HfZrN2 (hafnium zirconium nitride) (space group P4/nmm), (110) slab by ML-r2SCAN meta-GGA -> work function 2.06 eV
Cmc21 BaMgF4 (010)/R-3m Bi2Se3 (0001) by ML-r2SCAN+rVV10 with HSE06 band edges -> valence band offset Ev(BaMgF4) − Ev(Bi2Se3) -4.22 eV
Fr2VO2(AsO4) (space group P-1), As and V on each other's sites, charge: 0 by ML-r2SCAN meta-GGA -> formation energy of a close antisite pair 1.26 eV
P-3m1 BaMg2P2 (0001)/Fm-3m ZrO2 (110), fit 2 by ML-r2SCAN+rVV10 with HSE06 band edges -> valence band offset Ev(BaMg2P2) − Ev(ZrO2) 2.87 eV